Estimates, from a fitted model

ML-estimated incompressibility [GPa]:
SiC0.9763Cr0.0407Ga0.015 196
SiB2S5 19.0
Hf3AlN2 205
H0.5Ti0.02Sn0.98O2 101
Ni2Mo3La0.6N0.4 208
tetragonal DyGa2Pd5 (I4/mmm, No. 139) 139
SrHClO 35.8
CrSiPtAu 174
LiBa0.72Sr0.28F3 72
Ni0.9Nb0.1O 189
AgCuF3 65
Hf3Fe7 162
Zr0.4Pt0.6 194
EuFeSi 48.7
gallium oxybromide 28.9
K0.3Cs0.7 2.28
HN3 9.3
V3PO 207
hydrogen selenide 7.9
LiNa3Rh2O6 89
CaBi 36.2
Y2(CuPd)5 132
CrBr3O9 19.3
Fe(ClO3)3 22.8
TiNbNiMo 194
tetragonal YbCoPd3 (I4mm, No. 107) 145
Al(IO3)3 37.1
In0.98Rh0.02TaO4 200
AgAsFe 94
Ag3S4Ta 24.2
Li15Ge4 28.8
LiSc0.99Cr0.01SiO4 129